Within ML-r2SCAN+rVV10, Nb-terminated Nb₂AlC(0001) covered by La(111) (remark: this method failed a lab check) is found to have a separation work of 2.99 J/m2.

Within ML-r2SCAN+rVV10, polar orthorhombic hafnia-type ZrO₂(100) covered by AgMg(110) (remark: this method failed a lab check) is found to have a separation work of 1.23 J/m2.

Within ML-r2SCAN+rVV10, C54-type TiSi₂(001) covered by Ti(0001) (remark: this method failed a lab check) is found to have a separation work of 4.47 J/m2.

Within ML-r2SCAN+rVV10, Cd(0001) on Sr2TiO4(001) (K2NiF4 structure) (remark: this method failed a lab check) is found to have a separation work of 0.66 J/m2.

Fe(110) on NaTaO3(120) (orthorhombic perovskite structure) was studied in ML-r2SCAN+rVV10 (remark: this method failed a lab check), where its separation work equals 1.42 J/m2.

RuAl(110) on Ta-ended TaN(10−12) (tungsten carbide structure) was studied in ML-r2SCAN+rVV10 (remark: this method failed a lab check), where its separation work equals 4.29 J/m2.

Within ML-r2SCAN+rVV10, IrSi(011) covered by Ba(110) (remark: this method failed a lab check) is found to have a separation work of 2.39 J/m2.

VSi₂(0001) covered by Pt(001) was studied in ML-r2SCAN+rVV10 (remark: this method failed a lab check), where its separation work equals 5.02 J/m2.